Machine-learning estimates, not calculations

| compound | theory | work of interfacial separation [J m-2] |
|---|---|---|
| PdAs2(100) (Pa-3) deposited on HfMo2(100) (Fd-3m) | ML-r2SCAN+rVV10 | 3.6 |
| CuAu3(111) (Pm-3m) deposited on WC(10-10) (P-6m2) | ML-r2SCAN+rVV10 | 2.4 |